# Predictions of a model fitted to DFT for known or invented materials (not simulated directly)

| Compound | Method | Remark | Ec − EF at the interface [eV] |
|---|---|---|---|
| YRh/4H-SiC (000-1) | ML-r2SCAN with HSE06 band edges | this method failed a lab check | 1.9 |
| HfSn/boron arsenide (001) | ML-r2SCAN with HSE06 band edges | this method failed a lab check | 1.1 |
| ScNi2/c-BN (001) | ML-r2SCAN with HSE06 band edges | this method failed a lab check | 3.6 |
| Nb2AlC on InGaP2(001) | ML-r2SCAN with HSE06 band edges | this method failed a lab check | 0.6 |
| ZrPt3/zinc selenide (110) | ML-r2SCAN with HSE06 band edges | this method failed a lab check | 0.9 |
| MgCu2/boron arsenide (001) | ML-r2SCAN with HSE06 band edges | this method failed a lab check | 1.2 |
| Ta5As4/silicon (110) | ML-r2SCAN with HSE06 band edges | this method failed a lab check | 0.5 |
| Hf2Ni/cadmium selenide (0001) | ML-r2SCAN with HSE06 band edges | this method failed a lab check | -0.5 |
| Au3Zn/AlGaN2 (0001) | ML-r2SCAN with HSE06 band edges | this method failed a lab check | 1.7 |
| Ti3Pd5 on AlN(000-1) | ML-r2SCAN with HSE06 band edges | this method failed a lab check | 2.5 |
| dirhodium phosphide/zinc oxide (0001) | ML-r2SCAN with HSE06 band edges | this method failed a lab check | -0.3 |
| Nb3Sn on Si(001) | ML-r2SCAN with HSE06 band edges | this method failed a lab check | 0.3 |
| TiOs/SiGe (100) | ML-r2SCAN with HSE06 band edges | this method failed a lab check | 0.5 |
| vanadium disilicide/AlGaN2 (10-10) | ML-r2SCAN with HSE06 band edges | this method failed a lab check | 1.4 |
| TiNi on β-Ga2O3(010) | ML-r2SCAN with HSE06 band edges | this method failed a lab check | 0.1 |
| Zr3In on Ge(001) | ML-r2SCAN with HSE06 band edges | this method failed a lab check | 0.4 |
| osmium diboride/gallium nitride (0001) | ML-r2SCAN with HSE06 band edges | this method failed a lab check | 1.0 |
| La2Sb/silicon (111) | ML-r2SCAN with HSE06 band edges | this method failed a lab check | 0.3 |
| HfRu on ZnO(10-10) | ML-r2SCAN with HSE06 band edges | this method failed a lab check | -0.2 |
| manganese monoboride/4H-SiC (0001) | ML-r2SCAN with HSE06 band edges | this method failed a lab check | 1.1 |
| Mg2Y/InAlAs2 (110) | ML-r2SCAN with HSE06 band edges | this method failed a lab check | 0.3 |
| Fe3Ge on InGaAs2(001) | ML-r2SCAN with HSE06 band edges | this method failed a lab check | 0.0 |
| scandium dodecaboride/6H-SiC (000-1) | ML-r2SCAN with HSE06 band edges | this method failed a lab check | 1.7 |
| YIr/zinc oxide (10-10) | ML-r2SCAN with HSE06 band edges | this method failed a lab check | -0.2 |
| VRh on 3C-SiC(001) | ML-r2SCAN with HSE06 band edges | this method failed a lab check | 0.6 |
| ScNiGa2/boron arsenide (001) | ML-r2SCAN with HSE06 band edges | this method failed a lab check | 1.1 |
| ZrMo2/AlGaN2 (0001) | ML-r2SCAN with HSE06 band edges | this method failed a lab check | 1.1 |
| VNi2/diamond (111) | ML-r2SCAN with HSE06 band edges | this method failed a lab check | 4.1 |
| yttrium antimonide/zinc selenide (110) | ML-r2SCAN with HSE06 band edges | this method failed a lab check | 0.7 |
| MoPt2Si3/AlGaN2 (0001) | ML-r2SCAN with HSE06 band edges | this method failed a lab check | 1.5 |
| MgPd/aluminum nitride (10-10) | ML-r2SCAN with HSE06 band edges | this method failed a lab check | 2.9 |
| Cr on 6H-SiC(0001) | ML-r2SCAN with HSE06 band edges | this method failed a lab check | 1.1 |